Surrogate-model predictions

alpha-Al2O3, Hf substituting for Al paired with a C atom at an interstitial site / ML-predicted HSE06 (remark: shallow levels aren't counted) / transition level above valence band (0/-1) 4.83 eV
zinc-blende SiGe (F-43m), Sb on the Si sublattice paired with an extra Cr atom between lattice sites at nearest-neighbour distance, an ordered alloy / surrogate HSE06 (remark: shallow levels aren't counted) / transition level above valence band (+2/+1) 0.43 eV
bixbyite Y2O3, P occupying one Y site and one Fe atom in an interstitial position on neighbouring sites / estimated HSE06 / pair binding energy at total charge +1 1.27 eV
bulk 2H-MoS2, Cl in place of one S atom paired with a Cu_i interstitial / estimated HSE06 / binding energy (positive if they attract) (Cl_S(+1) + Cu_i(+1) → Cl_S–Cu_i(+2)) -0.35 eV
zinc-blende aluminum arsenide, Zr-on-Al substitution adjacent to a vanadium interstitial / ML-HSE06 / pairing energy (energy released on pairing) for Fermi energy at the conduction band edge 0.9 eV
CuAu-I ordered InGaAs2, B replacing an In atom next to a N atom occupying an As site, an ordered alloy / ML-HSE06 (remark: shallow levels aren't counted) / energy of the 0/-2 transition above the valence band top 0.55 eV
diamond cubic Si (Fd-3m), complex of a Co atom at an interstitial site and a Cr_i interstitial / estimated HSE06 / binding energy for all-neutral constituents 0.58 eV
monoclinic ZrO2, Nb on Zr's site next to Nb on Zr's site / ML-predicted HSE06 (remark: shallow levels aren't counted) / -1/-2 level, VBM-referenced 4.68 eV
hafnon (HfSiO4), F-on-O substitution next to C on the Si sublattice / surrogate HSE06 / neutral binding energy 1.95 eV
zircon, ZrSiO4, Zn occupying one Si site in the first coordination shell of a single Mg atom replacing Zr / surrogate HSE06 (remark: shallow levels aren't counted) / -2/-3 charge-state transition energy above the VBM 2.11 eV
WSe2 (P63/mmc), interstitial Ru diffusion, bulk 2H, charge +1 / estimated r2SCAN / diffusion barrier 1.34 eV
β-Si3N4 (P63/m), Ag on Si's site next to interstitial vanadium (V, which isn't a vacancy) / surrogate DFT-HSE06 (remark: shallow levels aren't counted) / trap level Et − Ev (2−/−) 3.29 eV
4H-SiC (P63mc), nearest-neighbour configuration of a single S atom replacing C and Mg substituting for Si / ML-estimated HSE06 / binding energy (positive if they attract) (between neutral defects) 6.18 eV
2H-WS2 (P63/mmc), first-neighbour pair formed by La on the W sublattice and Na substituting for W / ML-estimated HSE06 (remark: shallow levels aren't counted) / position of the 0/-1 level above the VBM 0.63 eV
romarchite (SnO), W_Sn substitutional defect as a nearest neighbour of the Ga-on-Sn substitution / surrogate HSE06 / reaction energy gain for Ga_Sn(-1) + W_Sn(+2) → Ga_Sn–W_Sn(+1) 0.54 eV
α-quartz SiO2, O_Si substitution next to the silicon vacancy / surrogate HSE06 / binding energy (positive if they attract) (O_Si(-1) + v_Si(-2) → O_Si–v_Si(-3)) 2 eV
zinc-blende GaAs, Y_Ga-Li_i complex / surrogate HSE06 / binding energy with pair and constituents neutral 0.1 eV
cubic BN, Si on the B sublattice and Cl on the N sublattice on neighbouring sites / ML-predicted HSE06 (remark: shallow levels aren't counted) / transition level below conduction band (+1/0) 0.3 eV
wurtzite ZnO, P on O's site next to interstitial Be / ML-estimated HSE06 / binding energy of the complex formed via P_O(0) + Be_i(+2) → P_O–Be_i(+2) 0.43 eV
monoclinic HfO2, C at an interstitial site in the first coordination shell of the Ba_Hf substitutional defect / ML-HSE06 (remark: shallow levels aren't counted) / ε(0/-1) above the valence band maximum 3.38 eV
bixbyite In2O3, C_O-Se_O pair / estimated HSE06 / binding energy (positive if they attract) (Fermi level at the conduction band's bottom) 0.86 eV
β-Ga2O3 (C2/m), P on the Ga sublattice in the first coordination shell of one Mo atom in place of a host Ga atom / ML-estimated HSE06 / stabilization energy of the pair in Mo_Ga(+2) + P_Ga(+2) → Mo_Ga–P_Ga(+4) -1.11 eV
fluorite CeO2, first-neighbour pair formed by an interstitial Ni atom and the Ta-on-Ce substitution / estimated HSE06 / fixed-charge binding energy (q = +5) 0.36 eV
HfZrO4, Ta atom at an interstitial site with charge +5, ordered ferroelectric / ML-estimated r2SCAN / migration energy 2.46 eV
anatase TiO2, diffusing Co interstitials with charge +1 / estimated r2SCAN / migration barrier 0.82 eV
rutile SnO2, C on Sn's site next to F on O's site / estimated HSE06 / E_B (neutral) 1.04 eV
wurtzite GaN, substitutional Ba on the Ga sublattice next to substitutional Hf on the Ga sublattice / estimated HSE06 (remark: shallow levels aren't counted) / transition level above valence band (+1/0) 0.67 eV
hexagonal La2O3 (P-3m1), C on O's site next to Sr on La's site / estimated HSE06 / energy lowering upon pairing, C_O(+4) + Sr_La(-1) → C_O–Sr_La(+3) 0.87 eV
tetragonal GeO2, interstitial C atom adjacent to the F_O substitutional defect / ML-predicted HSE06 / fixed-charge binding energy (q = +2) -0.13 eV
zinc-blende ZnS (F-43m), O on S's site next to S on Zn's site / ML-HSE06 / fixed-charge binding energy (q = +1) 0.97 eV
YOF (R-3m), Ta hopping via vacancies, rhombohedral, on Y's site, paired with a vacancy of Y, charge -1 / ML-HSE06 / activation energy for migration 3.3 eV
wurtzite AlN, substitutional As on the N site paired with Sr substituting for Al at nearest-neighbour distance / surrogate HSE06 (remark: shallow levels aren't counted) / +2/+1 ionization level above the VBM 1.25 eV